Machine-learning estimates, not calculations

At the ML-predicted HSE06 level, a substitutional Ga impurity at the Si site complexed with a substitutional S impurity at the Si site (GaSi–SSi) in 4H-silicon carbide (remark: shallow levels aren't counted) shows a transition level above valence band (+1/0) of 2.37 eV.

According to ML-HSE06, interstitial Cu next to interstitial Cu in monoclinic HfO2 (P21/c) (remark: shallow levels aren't counted) has a transition level above valence band (+4/+3) of 1.85 eV.